Output of a DFT surrogate (not first-principles results):

lanthanum vanadate (LaVO₄) (C2/c) | ML-HSEsol | ε(0): 16.3
t-HfO₂(101) covered by orthorhombic Pd₃B(010), fit 2 | ML-r2SCAN+rVV10 (remark: this method failed a lab check) | work of interfacial separation: 1.23 J m⁻²
Al₉Ga₃Te₁₂PdO (P4₂/m), Cl substituting for O (Cl_O), under the most favorable growth conditions for the defect | ML-r2SCAN with HSE06 band edges (remark: further charges may be stable) | formation energy (E_F = E_g/2): 1.33 eV
Y5Co5Al (Cmcm) | ML-r2SCAN | bulk resistivity at room temperature: 104 micro-ohm cm